# Neural-network predictions (not simulated directly)

GaAs₁₋ₓSbₓ (x = 0.4375)/In₀.₄₃₇₅Al₀.₀₆₂₅Ga₀.₅As heterojunction, pseudomorphic on GaAs(001); ML-HSE06 + spin-orbit coupling (remark: this method failed a lab check); conduction band lineup (In₀.₄₃₇₅Al₀.₀₆₂₅Ga₀.₅As measured from GaAs₀.₅₆₂₅Sb₀.₄₃₇₅) -0.42 eV
InₓGa₁₋ₓN (x = 0.1875)/AlN heterojunction, pseudomorphic on GaN(0001); ML-HSE06 + spin-orbit coupling (remark: this method failed a lab check); conduction band lineup (AlN measured from In₀.₁₈₇₅Ga₀.₈₁₂₅N) 1.72 eV
CdS₁₋ₓTeₓ (x = 0.3125)/In₀.₀₆₂₅Al₀.₆₈₇₅Ga₀.₂₅As₀.₁₈₇₅Sb₀.₈₁₂₅ heterojunction, pseudomorphic on InAs₀.₈₇₅Sb₀.₁₂₅(110); ML-HSE06 + spin-orbit coupling (remark: this method failed a lab check); conduction band lineup (In₀.₀₆₂₅Al₀.₆₈₇₅Ga₀.₂₅As₀.₁₈₇₅Sb₀.₈₁₂₅ measured from CdS₀.₆₈₇₅Te₀.₃₁₂₅) 1.06 eV
In0.1875Al0.8125As0.6875P0.3125/Zn0.375Cd0.0625Mg0.5625S0.75Se0.125Te0.125 on GaAs(001); ML-HSE06 + spin-orbit coupling (remark: this method failed a lab check); conduction band lineup (Zn₀.₃₇₅Cd₀.₀₆₂₅Mg₀.₅₆₂₅S₀.₇₅Se₀.₁₂₅Te₀.₁₂₅ measured from In₀.₁₈₇₅Al₀.₈₁₂₅As₀.₆₈₇₅P₀.₃₁₂₅) 0.04 eV
In0.0625Ga0.9375As0.8125P0.1875/MgS on GaAs(001); ML-HSE06 + spin-orbit coupling (remark: this method failed a lab check); conduction band lineup (MgS measured from In₀.₀₆₂₅Ga₀.₉₃₇₅As₀.₈₁₂₅P₀.₁₈₇₅) 0.54 eV
InₓGa₁₋ₓSb (x = 0.0625)/In₀.₁₂₅Ga₀.₈₇₅As₀.₁₂₅Sb₀.₈₇₅ heterojunction, pseudomorphic on GaSb(001); ML-HSE06 + spin-orbit coupling (remark: this method failed a lab check); conduction band lineup (In₀.₁₂₅Ga₀.₈₇₅As₀.₁₂₅Sb₀.₈₇₅ measured from In₀.₀₆₂₅Ga₀.₉₃₇₅Sb) -0.15 eV
In₀.₁₂₅Ga₀.₈₇₅As₀.₈₁₂₅P₀.₁₈₇₅/AlP₁₋ₓSbₓ (x = 0.3125) heterojunction, pseudomorphic on GaAs(001); ML-HSE06 + spin-orbit coupling (remark: this method failed a lab check); conduction band lineup (AlP₀.₆₈₇₅Sb₀.₃₁₂₅ measured from In₀.₁₂₅Ga₀.₈₇₅As₀.₈₁₂₅P₀.₁₈₇₅) -0.03 eV
InAs/In0.8125Al0.1875As on AlAs0.8125Sb0.1875(001); ML-HSE06 + spin-orbit coupling (remark: this method failed a lab check); conduction band lineup (In₀.₈₁₂₅Al₀.₁₈₇₅As measured from InAs) 0.28 eV
Al0.25Ga0.75As0.75P0.25/In0.6875Al0.3125P on GaAs(001); ML-HSE06 + spin-orbit coupling (remark: this method failed a lab check); conduction band lineup (In₀.₆₈₇₅Al₀.₃₁₂₅P measured from Al₀.₂₅Ga₀.₇₅As₀.₇₅P₀.₂₅) -0.02 eV
MgₓZn₁₋ₓO (x = 0.25)/In₀.₁₈₇₅Al₀.₅Ga₀.₃₁₂₅N heterojunction, pseudomorphic on GaN(0001); ML-HSE06 + spin-orbit coupling (remark: this method failed a lab check); conduction band lineup (In₀.₁₈₇₅Al₀.₅Ga₀.₃₁₂₅N measured from Mg₀.₂₅Zn₀.₇₅O) 0.03 eV
InₓGa₁₋ₓSb (x = 0.375)/AlSb heterojunction, pseudomorphic on GaSb(001); ML-HSE06 + spin-orbit coupling (remark: this method failed a lab check); conduction band lineup (AlSb measured from In₀.₃₇₅Ga₀.₆₂₅Sb) 0.57 eV
GaP/In₀.₁₂₅Ga₀.₈₇₅As₀.₅₆₂₅Sb₀.₄₃₇₅ heterojunction, pseudomorphic on InP(001); ML-HSE06 + spin-orbit coupling (remark: this method failed a lab check); conduction band lineup (In₀.₁₂₅Ga₀.₈₇₅As₀.₅₆₂₅Sb₀.₄₃₇₅ measured from GaP) 0.04 eV
Zn0.9375Cd0.0625Se/GaAs on Zn0.375Mg0.625S(001); ML-HSE06 + spin-orbit coupling (remark: this method failed a lab check); conduction band lineup (GaAs measured from Zn₀.₉₃₇₅Cd₀.₀₆₂₅Se) 0.06 eV
InₓAl₁₋ₓAs (x = 0.5)/InₓAl₁₋ₓP (x = 0.8125) heterojunction, pseudomorphic on GaSb(001); ML-HSE06 + spin-orbit coupling (remark: this method failed a lab check); conduction band lineup (In₀.₈₁₂₅Al₀.₁₈₇₅P measured from In₀.₅Al₀.₅As) 0.06 eV
In0.125Al0.5625Ga0.3125N/In0.0625Al0.6875Ga0.25N on GaN(0001); ML-HSE06 + spin-orbit coupling (remark: this method failed a lab check); conduction band lineup (In₀.₀₆₂₅Al₀.₆₈₇₅Ga₀.₂₅N measured from In₀.₁₂₅Al₀.₅₆₂₅Ga₀.₃₁₂₅N) 0.37 eV
In0.125Al0.8125Ga0.0625As/In0.1875Ga0.8125P on Ge(110); ML-HSE06 + spin-orbit coupling (remark: this method failed a lab check); conduction band lineup (In₀.₁₈₇₅Ga₀.₈₁₂₅P measured from In₀.₁₂₅Al₀.₈₁₂₅Ga₀.₀₆₂₅As) 0.08 eV